Output of a DFT surrogate for materials that may not exist (not first-principles results):

When monoclinic Sr₃AlWN₅ (P2₁) is calculated with ML-r²SCAN, the static k value is 12.8. We ran ML-r²SCAN+U on rhombohedral zinc tin trioxide (R3̄) (for T = 300 K) and found that its isotopically pure lattice thermal conductivity is 7.1 W/(m·K). We ran ML-PBEsol on triclinic Nb₄CN₄ (P1̄) and found that its electron-phonon resistivity at 300 K is 65 μΩ-cm. When the GaSb₀.₅As₀.₅–GaP₀.₅₆₂₅As₀.₄₃₇₅ heterointerface, (001) orientation, at the in-plane lattice constant of InP is calculated with ML-HSE06+SOC (remark: this method failed a lab check), the barrier height for electrons going from GaAs₀.₅Sb₀.₅ to GaAs₀.₄₃₇₅P₀.₅₆₂₅ is -0.02 eV. We ran ML-r²SCAN+rVV10 on Sc6Sb5Se (Cmm2) and found that its plasma energy is 2.79 eV. We ran ML-r²SCAN on dilute-limit Cu incorporation in cubic elemental tantalum (Im3̄m) and found that its solution energy relative to the elemental solute is 0.69 eV. We ran ML-r²SCAN+rVV10 on triclinic C₁₀H₁₂N₂O₂S (P1̄) and found that its hole mass is 9.0 mₑ. When tetragonal GaHf₂TaO₈ (I4̄2m) is calculated with ML-DD-r²SCANH with spin-orbit coupling, the estimated E_gap is 5.89 eV. When TiSnPd9RuRh (R-3m) is calculated with ML-r²SCAN, the estimated E_gap is 0.00 eV. We ran an ML model of a dielectric-dependent hybrid+SOC on CaSnO3/SrSnO3 on GdScO3(001) (remark: this method failed a lab check) and found that its barrier height for electrons going from CaSnO₃ to SrSnO₃ is -0.34 eV. When tetragonal K₄(SH)₂Se (I4/mmm) is calculated with ML-r²SCAN+rVV10, the effective mass of electrons is 0.45 mₑ. When a (0001)-oriented surface of rhombohedral Ca₃Zn₂O₂N₂ (R3̄m) is calculated with ML-r²SCAN, the IP is 4.41 eV.